According to ML-r²SCAN, Be2GaB5Si2N10 (P21) has a net magnetic moment of 0.000 μB per atom.